ZnSe (P63mc), Br on Se's site by ML-r2SCAN with HSE06 band edges (remark: further charges may be stable) -> (+1/0) charge transition level above the VBM 2.44 eV
La6UO12 (R-3), interstitial H by ML-r2SCAN with HSE06 band edges (remark: further charges may be stable) -> (+1/0) charge transition level above the VBM 2.67 eV
cadmium selenide (F4̄3m), Hᵢ by ML-r2SCAN+rVV10 with HSE06 band edges (remark: further charges may be stable) -> (+1/0) charge transition level above the VBM 1.47 eV
PbHfO₄ (I4₁/a), Cl_O by ML-r2SCAN+rVV10 with HSE06 band edges (remark: further charges may be stable) -> (+1/0) charge transition level above the VBM 2.74 eV
Mg₂ZnS₃ (Cc), Zn_S by ML-HSE06 hybrid DFT (remark: further charges may be stable) -> (+1/0) charge transition level above the VBM 2.54 eV
Ga₃FeP₄ (I4̄2m), Si_Fe by ML-HSE06 hybrid DFT (remark: further charges may be stable) -> (+1/0) charge transition level above the VBM 1.42 eV
H₂Pb₂IBrO₂ (Cm), Cl_O by ML-r2SCAN+rVV10 with HSE06 band edges (remark: further charges may be stable) -> (+1/0) charge transition level above the VBM 2.36 eV
HgCd2Te2Se (Cmc21), In on Cd's site by ML-HSE06 hybrid DFT (remark: further charges may be stable) -> (+1/0) charge transition level above the VBM 1.01 eV